The following values are all machine-learning estimates of the named functional's results, rather than calculations or measurements. Some random noise has been added.

Property: binding energy of the complex for neutral pair from neutral constituents (positive if bound); system: a C–Mg defect pair (C_i–Mg_Cd) in cadmium telluride; surrogate HSE06 value: 0.7 eV.
Method: surrogate HSE06; property: binding energy of the complex (neutral defects, energy cost of separating the pair); structure: Cl on O's site next to interstitial Ti in wurtzite ZnO (P63mc); value: -0.6 eV.
The surrogate HSE06 value of the complex binding energy (neutral defects, positive = bound) for In on Hf's site next to Si on O's site in HfO2 (Pca21) is about 2.2 eV.
At the surrogate HSE06 level, the binding energy (positive if they attract) (between neutral defects) for the Na<sub>Hf</sub>–Pt<sub>i</sub> pair in hafnon (hafnium orthosilicate) is 8.6 eV.
